Surrogate-model predictions for real and hypothetical materials (not calculations).

Compound  Theory  Remark  Result
R3m Sb2TeSe2(0001) on R-3m Ba2PCl(0001)  ML-r²SCAN+rVV10 with HSE06 band edges  -  valence band offset Ev(Sb2TeSe2) − Ev(Ba2PCl) -0.45 eV
a-Al2O3 covered by Sr3Pd  ML-r2SCAN  a learned potential made the glass  work of adhesion Wad for rigid separation 2.18 J/m²